Machine-learning estimates, not calculations

| Compound | Space group | Case | Theory | Result |
|---|---|---|---|---|
| c-Si | - | F interstitial paired with an extra, interstitial Fe atom | ML-predicted HSE06 | neutral-state association energy 1.26 eV |
| monoclinic HfO2 | P21/c | F_i defect and interstitial Li side by side | ML-estimated HSE06 | binding energy for all-neutral constituents 4.83 eV |
| wurtzite GaN | - | Ti on the Ga sublattice paired with the Mo-on-Ga substitution at nearest-neighbour distance | ML-predicted HSE06 | binding energy (positive if they attract) (between neutral defects) 0.41 eV |
| corundum (Al2O3) | - | substitutional As on the O site directly beside a single Zr atom replacing Al | ML-predicted HSE06 | binding energy with the Fermi level at the conduction band's bottom 0.45 eV |